Estimates for ideal, clean interfaces

crystal; functional; remark; work of separation [J/m²]
CuAl(001) on an Ir2P(100) substrate; surrogate r2SCAN+rVV10; -; 5.85
B13C2(0001) on a V2AlC(0001) substrate; surrogate r2SCAN+rVV10; -; 5.52
R-3m KSmS2(0001) on Pnma Bi2S3(100); surrogate r2SCAN+rVV10; -; 0.32
Al(100) on a MgMoN2(10-12) substrate; surrogate r2SCAN+rVV10; this method failed a lab check: work of separation; 3.01
Ta2N(10-10) on a Pa(101) substrate; surrogate r2SCAN+rVV10; -; 4.63
Pm-3m LuMg(100) on Pm-3m SmRh(100); surrogate r2SCAN+rVV10; -; 3.93
TiGe2(111) on a V3Ge(100) substrate; surrogate r2SCAN+rVV10; -; 3.33
V3B4(001) on a SnNb2O6(001) substrate; surrogate r2SCAN+rVV10; this method failed a lab check: work of separation; 2.16
Nb3Sn(100) on a ZnGeP2(100) substrate; surrogate r2SCAN+rVV10; this method failed a lab check: work of separation; 3.19
ZrW2(100) on a SrTe(100) substrate; surrogate r2SCAN+rVV10; this method failed a lab check: work of separation; 1.34
Ti5Si4(101) on a HgCdTe2(100) [zincblende (110)] substrate; surrogate r2SCAN+rVV10; this method failed a lab check: work of separation; 1.85
AlPO4(0001) on a SrCl2(111) substrate; surrogate r2SCAN+rVV10; -; 0.89
InP(111)A on a ZnTe(111)B substrate; surrogate r2SCAN+rVV10; -; 1.42
Hf3Te2(001) on a hexagonal NbN(10-11) substrate; surrogate r2SCAN+rVV10; -; 1.62
RbCaF3(100) on an AgLaOS(001) substrate; surrogate r2SCAN+rVV10; -; 0.64
Cmcm ZrSi2(010) on P6/mmm Li3N(11-20); surrogate r2SCAN+rVV10; this method failed a lab check: work of separation; 2.7
Cu(111) on a Mo2N(101) substrate; surrogate r2SCAN+rVV10; -; 3.73
cubic CdS(110) on a PbTe(110) substrate; surrogate r2SCAN+rVV10; -; 0.42
Au(110) on a NdPdBi(110) substrate; surrogate r2SCAN+rVV10; this method failed a lab check: work of separation; 2.13
MoSi2(001) on a K2PdCl4(111) substrate; surrogate r2SCAN+rVV10; this method failed a lab check: work of separation; 1.03
I4/mmm In(110) on C2/m In2Ge2O7(010); surrogate r2SCAN+rVV10; this method failed a lab check: work of separation; 1.38
BaPd(010) on a PdS(110) substrate; surrogate r2SCAN+rVV10; this method failed a lab check: work of separation; 1.97
RbDyS2(0001) on a rhombohedral InSe(0001) substrate; surrogate r2SCAN+rVV10; -; 0.25
Nb2AlC(10-10) on a Po(100) substrate; surrogate r2SCAN+rVV10; -; 1.57